A fitted model's guesses (not first-principles results).

crystal	theory	remark	V_th shift [V]
(Ta,Ce)O_x-inserted amorphous SiO2/HfO2 (inserted cations: 50% Ta, 50% Ce)	ML-DFT (r2SCAN)	a learned potential made the glass; this method failed a lab check; the HfO2 is largely crystalline	-0.434
(Na,Sr)O_x-inserted amorphous SiO2/HfO2 (inserted cations: 75% Na, 25% Sr)	ML-DFT (r2SCAN)	a learned potential made the glass; this method failed a lab check; the HfO2 is largely crystalline	-1.528
(Lu,P)O_x-inserted amorphous SiO2/HfO2 (inserted cations: 75% Lu, 25% P)	ML-DFT (r2SCAN)	a learned potential made the glass; this method failed a lab check; the HfO2 is largely crystalline	-0.247
(Ac,Zr)O_x-inserted amorphous SiO2/HfO2 (inserted cations: 75% Ac, 25% Zr)	ML-DFT (r2SCAN)	a learned potential made the glass; this method failed a lab check; the HfO2 is largely crystalline	-0.507
(Pm,Pr)O_x-inserted amorphous SiO2/HfO2 (inserted cations: 75% Pm, 25% Pr)	ML-DFT (r2SCAN)	a learned potential made the glass; this method failed a lab check; the HfO2 is largely crystalline	-0.570
(Li,Tl)O_x-inserted amorphous SiO2/HfO2 (inserted cations: 50% Li, 50% Tl)	ML-DFT (r2SCAN)	a learned potential made the glass; this method failed a lab check; the HfO2 is largely crystalline	-1.087
(Ga,Y)O_x-inserted amorphous SiO2/HfO2 (inserted cations: 50% Ga, 50% Y)	ML-DFT (r2SCAN)	a learned potential made the glass; this method failed a lab check; the HfO2 is largely crystalline	-0.173
(Gd,Ta)O_x-inserted amorphous SiO2/HfO2 (inserted cations: 50% Gd, 50% Ta)	ML-DFT (r2SCAN)	a learned potential made the glass; this method failed a lab check; the HfO2 is largely crystalline	-0.209
amorphous SiO2/HfO2 with an oxide layer of Zr, at 10.9×10¹⁴ cations/cm²	ML-DFT (r2SCAN)	a learned potential made the glass; this method failed a lab check; the HfO2 is largely crystalline	-0.091
amorphous SiO2/HfO2 with an oxide layer of 75% Tm and 25% Tc	ML-DFT (r2SCAN)	a learned potential made the glass; this method failed a lab check; the HfO2 is largely crystalline	-0.234
(Ba,Sc)O_x-inserted amorphous SiO2/HfO2 (inserted cations: 50% Ba, 50% Sc)	ML-DFT (r2SCAN)	a learned potential made the glass; this method failed a lab check; the HfO2 is largely crystalline	-0.869
(Pm,Na)O_x-inserted amorphous SiO2/HfO2 (inserted cations: 75% Pm, 25% Na)	ML-DFT (r2SCAN)	a learned potential made the glass; this method failed a lab check; the HfO2 is largely crystalline	-0.908
amorphous SiO2/HfO2 with an oxide layer of 50% Dy and 50% Yb	ML-DFT (r2SCAN)	a learned potential made the glass; this method failed a lab check; the HfO2 is largely crystalline	-0.339
(W,Lu)O_x-inserted amorphous SiO2/HfO2 (inserted cations: 75% W, 25% Lu)	ML-DFT (r2SCAN)	a learned potential made the glass; this method failed a lab check; the HfO2 is largely crystalline	-0.123
(Yb,Gd)O_x-inserted amorphous SiO2/HfO2 (inserted cations: 75% Yb, 25% Gd)	ML-DFT (r2SCAN)	a learned potential made the glass; this method failed a lab check; the HfO2 is largely crystalline	-0.326
amorphous SiO2/HfO2 with an oxide layer of 50% Ac and 50% Ti, at 3.6×10¹⁴ cations/cm²	ML-DFT (r2SCAN)	a learned potential made the glass; this method failed a lab check; the HfO2 is largely crystalline	-0.376